## rhombohedral Ra<sub>2</sub>MgTeO<sub>6</sub> in R-3m, No. 166, (0001) surface plane, from the bulk band edges
ML-HSE06 hybrid DFT results
IP: 5.04 eV